Surrogate-model predictions

| crystal | method | remark | work of separation [J/m²] |
|---|---|---|---|
| Pd<sub>7</sub>Se<sub>4</sub>(110) [P2<sub>1</sub>2<sub>1</sub>2]/PtSn(10-10) [P6<sub>3</sub>/mmc] | ML-r2SCAN+rVV10 | - | 2 |
| Fm-3m K2Se(110) on R-3 MnTiO3(01-12) | ML-r2SCAN+rVV10 | - | 0.64 |
| tin dioxide (101) [P4<sub>2</sub>/mnm]/strontium metaantimonate (10-11) [P-31m] | ML-r2SCAN+rVV10 | - | 2.01 |
| I4/mcm Hf2Si(211) on Pm-3m Sc3InN(111) | ML-r2SCAN+rVV10 | - | 3.05 |
| vanadium monoboride (010) [Cmcm]/lead bromide (100) [Pnma] | ML-r2SCAN+rVV10 | this method failed a lab check: work of separation | 1.2 |
| MgPd(111) [Pm-3m]/calcium fluoride (111) [Fm-3m] | ML-r2SCAN+rVV10 | this method failed a lab check: work of separation | 0.54 |
| cadmium diphosphide (100) [Pna2<sub>1</sub>]/Ca<sub>4</sub>Sb<sub>2</sub>O(001) [I4/mmm] | ML-r2SCAN+rVV10 | - | 0.61 |
| silver(111) [Fm-3m]/zirconium trisulfide (001) [P2<sub>1</sub>/m] | ML-r2SCAN+rVV10 | this method failed a lab check: work of separation | 0.71 |